Task: estimate the ML-DFT-r2SCAN result for orthorhombic ScZn$_2$ in Pmn2$_1$.
Answer: hydrostatic bulk modulus 86 GPa

Q: What does ML-DFT-r2SCAN give for Cu2GaAl2 in Pmmn?
A: The hydrostatic bulk modulus is 114 GPa.

Task: estimate the ML-r²SCAN+U result for Ca4Ti4O11 in P1.
Answer: hydrostatic bulk modulus 152 GPa

Task: estimate the ML-DFT-r2SCAN result for hexagonal Dy$_3$Ga$_4$Ge$_{12}$ in P6$_3$/mmc.
Answer: hydrostatic bulk modulus 77 GPa

Q: What does ML-DFT-r2SCAN give for orthorhombic Ta$_3$Mn$_3$B$_4$ in Amm2?
A: The hydrostatic bulk modulus is 247 GPa.

Task: estimate the ML-DFT-r2SCAN result for SrCuPF in P4/nmm.
Answer: hydrostatic bulk modulus 74 GPa

Q: What does ML-DFT-r2SCAN give for tetragonal Cs$_3$SnF$_7$ in P4/mbm?
A: The hydrostatic bulk modulus is 25 GPa.

Q: What does ML-DFT-r2SCAN give for tetragonal Ba$_2$AsO$_2$ in I4/mmm?
A: The hydrostatic bulk modulus is 48 GPa.

Q: What does ML-DFT-r2SCAN give for CsScF₄ in C2/m?
A: The hydrostatic bulk modulus is 31 GPa.

Task: estimate the ML-DFT-r2SCAN result for tetragonal IrPd$_3$ in P4/mmm.
Answer: hydrostatic bulk modulus 225 GPa

Q: What does ML-DFT-r2SCAN give for CaLaRhAu in Amm2?
A: The hydrostatic bulk modulus is 65 GPa.

Task: estimate the ML-DFT-r2SCAN result for monoclinic Mg$_3$MnSe$_4$ in P2/c.
Answer: hydrostatic bulk modulus 68 GPa

Task: estimate the ML-DFT-r2SCAN result for Nb5Al8Fe4Co in P-1.
Answer: hydrostatic bulk modulus 148 GPa

Task: estimate the ML-r²SCAN+U result for monoclinic Tl$_2$Fe$_2$O$_7$ in C2.
Answer: hydrostatic bulk modulus 112 GPa

Q: What does ML-r²SCAN+rVV10 give for orthorhombic Nd$_4$SbTe$_3$ in Cmmm?
A: The hydrostatic bulk modulus is 63 GPa.

Task: estimate the ML-DFT-r2SCAN result for orthorhombic Sc$_2$Zn$_5$Sn in Cmcm.
Answer: hydrostatic bulk modulus 86 GPa